Estimates for ideal, clean interfaces

P4_132 Ta3Al2C(110) grown on Cmcm Fe3Al2Si4(010) by ML-r2SCAN+rVV10 -> work of separation 4.16 J/m²